Properties predicted by machine learning

Calculations on rhombohedral Ru2Se3 (R-3c, No. 167) with ML-r2SCAN yield an imaginary part of the dielectric constant due to interband transitions at 0.5 eV of 34.